Surrogate-model predictions for known or invented materials (not calculations)

When a-HfO2 covered by Be3Ta is calculated with ML-DFT (r2SCAN) (remark: a learned potential made the glass), the unrelaxed W_sep is 3.36 J m⁻².

When a-SiO2 covered by Re3Zr is calculated with ML-DFT (r2SCAN) (remark: a learned potential made the glass), the unrelaxed W_sep is 2.23 J m⁻².

When largely disordered Ta3Si on amorphous HfO2 with 2 O/nm² between them is calculated with ML-DFT (r2SCAN) (remark: a learned potential made the glass), the unrelaxed W_sep is 3.38 J m⁻².

When a-HfO2 covered by largely disordered NbPt is calculated with ML-DFT (r2SCAN) (remark: a learned potential made the glass), the unrelaxed W_sep is 3.53 J m⁻².

We ran ML-DFT (r2SCAN) on a-Al2O3 covered by Ta3Al, with 4.5 O/nm² at the interface (remark: a learned potential made the glass) and found that its unrelaxed W_sep is 2.38 J m⁻².

We ran ML-DFT (r2SCAN) on a-Al2O3 covered by crystalline Hf3VC4, with 4.5 O/nm² at the interface (remark: a learned potential made the glass) and found that its unrelaxed W_sep is 2.88 J m⁻².

When Ni3Zr on amorphous HfO2 is calculated with ML-DFT (r2SCAN) (remark: a learned potential made the glass), the unrelaxed W_sep is 2.84 J m⁻².

When HfSr on amorphous ZrO2 with 4.5 O/nm² between them is calculated with ML-DFT (r2SCAN) (remark: a learned potential made the glass), the unrelaxed W_sep is 3.54 J m⁻².

When a-SiO2 covered by MnNi is calculated with ML-DFT (r2SCAN) (remark: a learned potential made the glass), the unrelaxed W_sep is 0.84 J m⁻².

We ran ML-DFT (r2SCAN) on a-ZrO2 covered by SnV, with 2 O/nm² at the interface (remark: a learned potential made the glass) and found that its unrelaxed W_sep is 1.85 J m⁻².

We ran ML-DFT (r2SCAN) on a-HfO2 covered by Bi3Pt (remark: a learned potential made the glass) and found that its unrelaxed W_sep is 0.19 J m⁻².

When a-ZrO2 covered by largely disordered BeW is calculated with ML-DFT (r2SCAN) (remark: a learned potential made the glass), the unrelaxed W_sep is 3.45 J m⁻².

When largely disordered CuHf on amorphous ZrO2 with 7 O/nm² between them is calculated with ML-DFT (r2SCAN) (remark: a learned potential made the glass), the unrelaxed W_sep is 4.05 J m⁻².

When a-HfO2 covered by La3Ir is calculated with ML-DFT (r2SCAN) (remark: a learned potential made the glass), the unrelaxed W_sep is 2.89 J m⁻².

When a-SiO2 covered by Cu3W is calculated with ML-DFT (r2SCAN) (remark: a learned potential made the glass), the unrelaxed W_sep is 0.52 J m⁻².

When a-HfSiO4 covered by crystalline Ru3Al, with 2 O/nm² at the interface is calculated with ML-DFT (r2SCAN) (remark: a learned potential made the glass), the unrelaxed W_sep is 1.18 J m⁻².

We ran ML-DFT (r2SCAN) on a-Al2O3 covered by Ag3Al, with 7 O/nm² at the interface (remark: a learned potential made the glass) and found that its unrelaxed W_sep is 3.64 J m⁻².

When a-SiO2 covered by crystalline Zr3NbN4 is calculated with ML-DFT (r2SCAN) (remark: a learned potential made the glass), the unrelaxed W_sep is 1.16 J m⁻².

When a-Al2O3 covered by crystalline Zr3PtBa4 is calculated with ML-DFT (r2SCAN) (remark: a learned potential made the glass), the unrelaxed W_sep is 2.54 J m⁻².

We ran ML-DFT (r2SCAN) on crystalline Ti3ZrC4 on amorphous Al2O3 with 4.5 O/nm² between them (remark: a learned potential made the glass) and found that its unrelaxed W_sep is 2.88 J m⁻².

When a-ZrO2 covered by largely disordered Sc3Mo, with 4.5 O/nm² at the interface is calculated with ML-DFT (r2SCAN) (remark: a learned potential made the glass), the unrelaxed W_sep is 4.62 J m⁻².

When a-Al2O3 covered by crystalline Mo3NbN4 is calculated with ML-DFT (r2SCAN) (remark: a learned potential made the glass), the unrelaxed W_sep is 1.53 J m⁻².

We ran ML-DFT (r2SCAN) on a-HfSiO4 covered by IrSc, with 7 O/nm² at the interface (remark: a learned potential made the glass) and found that its unrelaxed W_sep is 2.58 J m⁻².

When InZn on amorphous HfO2 is calculated with ML-DFT (r2SCAN) (remark: a learned potential made the glass), the unrelaxed W_sep is 0.60 J m⁻².

We ran ML-DFT (r2SCAN) on a-HfSiO4 covered by Co3Mg, with 7 O/nm² at the interface (remark: a learned potential made the glass) and found that its unrelaxed W_sep is 2.21 J m⁻².

We ran ML-DFT (r2SCAN) on a-HfO2 covered by crystalline Cr3HfN4, with 4.5 O/nm² at the interface (remark: a learned potential made the glass) and found that its unrelaxed W_sep is 3.94 J m⁻².

We ran ML-DFT (r2SCAN) on a-ZrO2 covered by crystalline OsRh, with 7 O/nm² at the interface (remark: a learned potential made the glass) and found that its unrelaxed W_sep is 1.67 J m⁻².

When a-HfO2 covered by SbW is calculated with ML-DFT (r2SCAN) (remark: a learned potential made the glass), the unrelaxed W_sep is 0.25 J m⁻².

When a-ZrO2 covered by largely disordered AlY is calculated with ML-DFT (r2SCAN) (remark: a learned potential made the glass), the unrelaxed W_sep is 3.86 J m⁻².

We ran ML-DFT (r2SCAN) on a-HfSiO4 covered by crystalline ScVN2, with 7 O/nm² at the interface (remark: a learned potential made the glass) and found that its unrelaxed W_sep is 2.44 J m⁻².

When a-Al2O3 covered by crystalline Mo3WN4 is calculated with ML-DFT (r2SCAN) (remark: a learned potential made the glass), the unrelaxed W_sep is 1.68 J m⁻².

When a-HfO2 covered by crystalline Al3CuN4 is calculated with ML-DFT (r2SCAN) (remark: a learned potential made the glass), the unrelaxed W_sep is 2.73 J m⁻².